Approximate values from a learned model (not calculations)

Crystal, Space group, Case, Functional, ΔH_sol (elemental solute reference) [eV]
C (carbon), P6₃/mmc, dilute limit of Ni doping, ML-r²SCAN+rVV10, 5.54